| Crystal | Symmetry | Theory | Static permittivity |
|---|---|---|---|
| tetragonal Ag₄NaF₅ | I4/mmm | ML-r²SCAN and r²SCAN+rVV10 | 10.1 |
| orthorhombic HgBaSe₂ | Pmc2₁ | ML-r²SCANh | 15.9 |
| cubic Hf₄GeTeO₁₂ | Pm3̄m | ML-r²SCAN+U+rVV10 | 44.5 |
| rhombohedral Na₂SrC₂O₆ | R3̄m | ML-r²SCAN | 7.1 |
| rhombohedral AlBeAg₃Ge₂O₈ | R3m | ML-r²SCAN | 9.8 |
| monoclinic Ca₂Na₂Si₃O₉ | Pc | ML-r²SCAN | 7.2 |
| SrAgScF6 | R3 | ML-r²SCAN | 8.1 |
| triclinic C₂H₆KO₁₀P₂V₂ | P1̄ | ML-r²SCAN+U and HSE06 | 5.63 |
| Cu2GeO5 | P-1 | ML-r²SCAN | 13.7 |
| triclinic Y₇PN₃F₁₇ | P1̄ | ML-r²SCAN | 10.7 |
| hexagonal HfMnBi₂S₆ | P6̄2m | ML-r²SCAN and r²SCAN+rVV10 | 44.0 |
| orthorhombic GaCuTeS | I2₁2₁2₁ | ML-HSEsol | 10.7 |
| cubic SnZrSr₂O₆ | Fm3̄m | ML-r²SCAN | 30.9 |
| triclinic CrHf₂K₂Se₃S₃ | P1̄ | ML-r²SCAN and r²SCAN+rVV10 | 14.7 |
| C14H12O4 | P-1 | ML-r²SCAN | 4.09 |
| monoclinic zinc pyrophosphate (Zn₂P₂O₇) | C2/m | ML-r²SCAN | 13.2 |